## Hg0.625Zn0.375S/In0.25Al0.375Ga0.375As on GaAs(110)
ML-HSE06 + spin-orbit coupling results
remark: this method failed a lab check
electron barrier from Hg0.625Zn0.375S into In0.25Al0.375Ga0.375As: 1.09 eV

## AlAs/In0.125Al0.125Ga0.75As0.8125Sb0.1875 heterojunction, coherently strained to (110)-oriented InP
ML-HSE06 + spin-orbit coupling results
remark: this method failed a lab check
electron barrier from AlAs into In0.125Al0.125Ga0.75As0.8125Sb0.1875: -0.47 eV

## InxGa1−xSb (x = 0.0625)/InxGa1−xAs (x = 0.9375) heterojunction, coherently strained to (001)-oriented In0.625Al0.375As
ML-HSE06 + spin-orbit coupling results
remark: this method failed a lab check
electron barrier from In0.0625Ga0.9375Sb into In0.9375Ga0.0625As: -0.98 eV

## GaAs1−xSbx (x = 0.5)/In0.5Al0.5As0.5P0.5 heterojunction, coherently strained to (001)-oriented InAs
ML-HSE06 + spin-orbit coupling results
remark: this method failed a lab check
electron barrier from GaAs0.5Sb0.5 into In0.5Al0.5As0.5P0.5: 0.35 eV

## Al0.875Ga0.125As0.5625P0.4375/In0.0625Al0.9375As0.3125P0.6875 on Si0.71875Ge0.28125(001)
ML-HSE06 + spin-orbit coupling results
remark: this method failed a lab check
electron barrier from Al0.875Ga0.125As0.5625P0.4375 into In0.0625Al0.9375As0.3125P0.6875: -0.08 eV

## In0.0625Ga0.9375As0.5P0.5/Ge1−xSnx (x = 0.125) heterojunction, coherently strained to (001)-oriented GaAs
ML-HSE06 + spin-orbit coupling results
remark: this method failed a lab check
electron barrier from In0.0625Ga0.9375As0.5P0.5 into Ge0.875Sn0.125: -0.33 eV

## ZnSe1−xTex (x = 0.3125)/In0.125Al0.125Ga0.75Sb heterojunction, coherently strained to (001)-oriented GaSb
ML-HSE06 + spin-orbit coupling results
remark: this method failed a lab check
electron barrier from ZnSe0.6875Te0.3125 into In0.125Al0.125Ga0.75Sb: 0.18 eV

## In0.5Al0.0625Ga0.4375As/InxAl1−xAs (x = 0.25) heterojunction, coherently strained to (001)-oriented Al0.625Ga0.375Sb
ML-HSE06 + spin-orbit coupling results
remark: this method failed a lab check
electron barrier from In0.5Al0.0625Ga0.4375As into In0.25Al0.75As: 0.76 eV

## Si1−xGex (x = 0.59375)/Ge heterojunction, coherently strained to (110)-oriented Si0.5Ge0.5
ML-HSE06 + spin-orbit coupling results
remark: this method failed a lab check
electron barrier from Si0.40625Ge0.59375 into Ge: 0.05 eV

## In0.625Ga0.375As0.6875P0.3125/In0.625Ga0.375As0.8125P0.1875 heterojunction, coherently strained to (110)-oriented Si0.63Ge0.37
ML-HSE06 + spin-orbit coupling results
remark: this method failed a lab check
electron barrier from In0.625Ga0.375As0.6875P0.3125 into In0.625Ga0.375As0.8125P0.1875: -0.06 eV

## GaSb/InxAl1−xAs (x = 0.3125) heterojunction, coherently strained to (001)-oriented In0.3125Ga0.6875As
ML-HSE06 + spin-orbit coupling results
remark: this method failed a lab check
electron barrier from GaSb into In0.3125Al0.6875As: -0.02 eV

## InP1−xSbx (x = 0.1875)/AlxGa1−xSb (x = 0.0625) heterojunction, coherently strained to (001)-oriented Al0.1875Ga0.8125Sb
ML-HSE06 + spin-orbit coupling results
remark: this method failed a lab check
electron barrier from InP0.8125Sb0.1875 into Al0.0625Ga0.9375Sb: 0.53 eV

## GaAs/In0.4375Al0.5625As0.75Sb0.25 on GaAs(001)
ML-HSE06 + spin-orbit coupling results
remark: this method failed a lab check
electron barrier from GaAs into In0.4375Al0.5625As0.75Sb0.25: 0.11 eV

## AlxGa1−xAs (x = 0.125)/In0.25Al0.6875Ga0.0625As heterojunction, coherently strained to (001)-oriented Si0.90625Sn0.09375
ML-HSE06 + spin-orbit coupling results
remark: this method failed a lab check
electron barrier from Al0.125Ga0.875As into In0.25Al0.6875Ga0.0625As: 0.09 eV

## GaP/GaAs heterojunction, coherently strained to (110)-oriented InP
ML-HSE06 + spin-orbit coupling results
remark: this method failed a lab check
electron barrier from GaP into GaAs: -0.19 eV

## InxAl1−xSb (x = 0.8125)/InxGa1−xSb (x = 0.5) heterojunction, coherently strained to (110)-oriented InP
ML-HSE06 + spin-orbit coupling results
remark: this method failed a lab check
electron barrier from In0.8125Al0.1875Sb into In0.5Ga0.5Sb: 0.03 eV

## Al0.75Ga0.25As0.625Sb0.375/ZnTe on InAs(001)
ML-HSE06 + spin-orbit coupling results
remark: this method failed a lab check
electron barrier from Al0.75Ga0.25As0.625Sb0.375 into ZnTe: 0.44 eV

## Zn0.0625Cd0.4375Mg0.5Se/InP heterojunction, coherently strained to (110)-oriented GaSb
ML-HSE06 + spin-orbit coupling results
remark: this method failed a lab check
electron barrier from Zn0.0625Cd0.4375Mg0.5Se into InP: -0.47 eV

## Ge/CdS heterojunction, coherently strained to (001)-oriented ZnTe
ML-HSE06 + spin-orbit coupling results
remark: this method failed a lab check
electron barrier from Ge into CdS: 0.12 eV

## In0.75Ga0.25As0.8125Sb0.1875/In0.0625Al0.5Ga0.4375Sb heterojunction, coherently strained to (001)-oriented Al0.4375Ga0.5625As0.25Sb0.75
ML-HSE06 + spin-orbit coupling results
remark: this method failed a lab check
electron barrier from In0.75Ga0.25As0.8125Sb0.1875 into In0.0625Al0.5Ga0.4375Sb: 1.18 eV

## Si1−xGex (x = 0.6875)/Si1−xGex (x = 0.28125) heterojunction, coherently strained to (110)-oriented Si0.5Ge0.5
ML-HSE06 + spin-orbit coupling results
remark: this method failed a lab check
electron barrier from Si0.3125Ge0.6875 into Si0.71875Ge0.28125: -0.20 eV

## In0.1875Al0.125Ga0.6875As/In0.25Ga0.75As0.6875P0.3125 on GaAs(110)
ML-HSE06 + spin-orbit coupling results
remark: this method failed a lab check
electron barrier from In0.1875Al0.125Ga0.6875As into In0.25Ga0.75As0.6875P0.3125: -0.02 eV

## GaP/ZnS0.375Se0.3125Te0.3125 heterojunction, coherently strained to (110)-oriented GaAs
ML-HSE06 + spin-orbit coupling results
remark: this method failed a lab check
electron barrier from GaP into ZnS0.375Se0.3125Te0.3125: 0.04 eV

## Hg0.0625Zn0.6875Cd0.25Se/MgS on GaP(110)
ML-HSE06 + spin-orbit coupling results
remark: this method failed a lab check
electron barrier from Hg0.0625Zn0.6875Cd0.25Se into MgS: 0.79 eV